Within ML-HSE06+SOC, the interface of AlAs1−xSbx (x = 0.875) with Zn0.375Cd0.25Mg0.375Se on a (001) InP substrate (remark: this method failed a lab check) is found to have a valence band step from Zn0.375Cd0.25Mg0.375Se to AlAs0.125Sb0.875 of 1.68 eV. the interface of GaAs1−xPx (x = 0.5) with AlP on a (001) GaAs0.875P0.125 substrate was studied in ML-HSE06+SOC (remark: this method failed a lab check), where its valence band step from AlP to GaAs0.5P0.5 equals 0.78 eV.